# Predictions of a model fitted to DFT for known or invented materials (not calculations)

Task: estimate the ML-DFT (r2SCAN) result for SrTaAg [P-6m2].
Answer: Drude plasma energy ħΩ_p 3.64 eV